Estimates, from a fitted model

For each compound: ML-estimated photoemission threshold [eV]; ML-estimated high-frequency dielectric constant; ML-estimated thermal conductivity [W m⁻¹ K⁻¹]; ML-estimated atomic volume [Å³ per atom]; ML-estimated static relative permittivity
Mo2Pt3O12 | 7.13 7.7 7.8 11.8 12.3
Ba0.99La0.01SnO3 (space group Pm-3m) | 6.57 4.24 8.9 13.9 19.6
Ca2CuO2Cl1.42I0.58 | 6.48 4.35 2.94 17.7 8.9
InH3 | 6.47 4.67 4.84 14.1 11.2
ZrS0.87Se1.13 | 6.48 9.0 6.3 24 35.1
Rb2Zr2O5 (space group C2/m) | 4.64 3.33 2.23 17.5 12.7
GeO | 5.73 6.1 6.4 15.0 14.2
orthorhombic Rb2BeCl4 (space group Pnma, #62) | 7.77 2.45 0.92 28 5.4
K3Ge2Br7 | 6.17 3.70 0.493 34 10.2
RhSbS4 | 5.55 11.6 5.7 20 25.3
Na3CrI3Cl3 | 6.35 3.42 0.68 30 6.3
MnCdSeF | 5.58 5.9 1.93 18.7 16.3
Ce3N4 | 3.50 10.6 4.56 15.7 29.4
AsHgS3 | 6.28 7.6 0.88 23 20.9
Ba3Be2O5 | 4.42 3.49 2.20 15.7 15.4
Ca5CdP4 | 3.91 7.5 2.87 25 15.3